Q: What does ML-r2SCAN give for V₂Ca₃O₈ (P2₁/c)?
A: The m_h* is 9 m_0.

Q: What does ML-r2SCAN give for Mg₆Y₂SiTe₆Se₄ (C2/m)?
A: The m_h* is 1.0 m_0.